Machine-learning estimates for possibly hypothetical materials:

MoCu₂ [P6₃/mmc, #194]
functional: ML-DFT (r2SCAN)
formation enthalpy: 0.12 eV atom⁻¹